Formula & Space group & Case & Functional & Remark & Result \\
\hline
tetragonal ZnPd$_3$Ca$_2$Sb$_4$ & P$\bar{4}$m2 & - & ML-DFT-HSE06 & - & predicted band gap 0.00 eV \\
Cd0.25Mg0.75S0.375Se0.3125Te0.3125/In0.3125Ga0.6875Sb on GaSb(110) & - & - & ML-HSE06 + SOC & this method failed a lab check & conduction band offset ΔE$_c$ (positive if lower in Cd$_{0.25}$Mg$_{0.75}$S$_{0.375}$Se$_{0.3125}$Te$_{0.3125}$) -0.09 eV \\
hexagonal Nb$_7$N & P6$_3$/mmc & (11$\bar{2}$2) surface & ML-DFT-PBEsol & - & WF 3.96 eV \\
Ag (111)/ilmenite-type MgTiO$_3$ (0001) interface & - & - & ML-r2SCAN+rVV10 & this method failed a lab check & interface separation energy 0.73 J m⁻² \\